Approximate values from a learned model (not simulated directly):

ML-HSE06 + SOC run on interface of In₀.₈₇₅Al₀.₁₂₅As₀.₂₅P₀.₇₅ with cadmium selenide grown on AlP₀.₅Sb₀.₅(110) finished: predicted first layer's gap = 1.40 eV
ML-HSE06 + SOC run on interface of InGaAs (In content 50%) with AlAsSb (Sb content 31.25%) grown on In₀.₃₇₅Al₀.₆₂₅As(110) finished: predicted first layer's gap = 0.73 eV
ML-HSE06 + SOC run on interface of MgSeTe (Te content 12.5%) with InGaP (In content 62.5%) grown on InP₀.₇₅Sb₀.₂₅(110) finished: predicted first layer's gap = 3.01 eV
ML-HSE06 + SOC run on interface of Si₀.₉₀₆₂₅Ge₀.₀₆₂₅Sn₀.₀₃₁₂₅ with In₀.₁₂₅Ga₀.₈₇₅As₀.₂₅P₀.₇₅ grown on Ge(110) finished: predicted first layer's gap = 0.88 eV